# Approximate values from a learned model for real and hypothetical materials (not simulated directly)

[ML-r²SCAN+rVV10] La4SnO2S (Imma): N(EF) including spin-orbit coupling = 0.440 per eV per atom
[ML-DFT (r2SCAN)] Ca3La3Mg4In2Mo12 (I4/mmm): N(EF) including spin-orbit coupling = 0.626 per eV per atom
[ML-DFT (r2SCAN)] MgZrSi4 (Cmmm): N(EF) including spin-orbit coupling = 0.292 per eV per atom
[ML-DFT (r2SCAN)] Hf2MgN3 (P-3m1): N(EF) including spin-orbit coupling = 0.150 per eV per atom
[ML-DFT (r2SCAN)] Ca3Pd4Bi2 (C2/m): N(EF) including spin-orbit coupling = 0.246 per eV per atom
[ML-r²SCAN+rVV10] Ba12RhPd5 (C2/m): N(EF) including spin-orbit coupling = 0.558 per eV per atom
[ML-DFT (r2SCAN)] Sr2GaSn4 (I4/mmm): N(EF) including spin-orbit coupling = 0.465 per eV per atom
[ML-DFT (r2SCAN)] Cu3TaRh4 (R-3m): N(EF) including spin-orbit coupling = 0.70 per eV per atom